At the ML model of the study of adsorption in HSE06+D4 (starting from r2SCAN's structures) level, a (10-11) slab of rhombohedral Fe12Si3Ni4GeB16 [R-3m] shows a H adsorption energy (HSE06+D4) of -0.62 eV.

According to an ML model of a dielectric-dependent hybrid+SOC, the β-Ga2O3/β-LuGaO3 heterojunction, pseudomorphic on β-Al0.75Ga1.25O3(001) (remark: this method failed a lab check) has a ΔEc (second layer relative to the first layer) of 1.03 eV.

According to ML-DFT (r2SCAN), a (310) slab of monoclinic Rb2MgZn2Ga2H10 [C2/m] has a surface energy σ of 0.19 J/m^2.

At the ML-r2SCANh level, triclinic NbBi2ClO5 [P1] shows a static εr of 49.4.

At the ML-r2SCAN+U level, rhombohedral GdAlCr2O6 [R3] (remark: without LO-TO splitting) shows an ω_max(Γ) of 711 1/cm.

At the ML-hybrid DFT (HSE06) level, monoclinic Ag3Au7Zn2 [P2/m] shows a predicted energy band gap of 0.00 eV.

At the ML-DFT (r2SCAN) level, MgTi2Pd2 [P4/mbm] shows a plasma frequency of 2.85 eV.

According to ML-r2SCAN with HSE06 band edges, PdGe on 4H-SiC(000-1) (remark: this method failed a lab check) has a φBn of 1.34 eV.

According to ML-r2SCAN+rVV10, a (010) slab of orthorhombic CS [Cmcm] has an ionisation energy of 5.44 eV.

At the ML-r2SCAN+rVV10 level, non-crystalline 75.5SiO2-18.1GeO2-6.4La2O3 (mol%) (remark: a learned potential made the glass) shows a tensile modulus of 62 GPa.

At the ML-r2SCAN with HSE06 band edges level, the point defect Nb_Hf in rhombohedral Bi2CdHfO6 [R3] (remark: further charges may be stable) shows a (0/+) thermodynamic transition level above the valence band edge of 3.18 eV.

At the ML-DFT (r2SCAN) level, tetragonal La2Y5Hf4Zr2N15 [I4/mmm] shows a formation enthalpy of -1.87 eV atom⁻¹.